Rough figures, taken from calculations and perturbed at random

monoclinic HfO2 (P21/c), Ca on Hf's site next to interstitial Cu | approximate DFT-HSE06 | transition level above valence band (+2/+1): 0.18 eV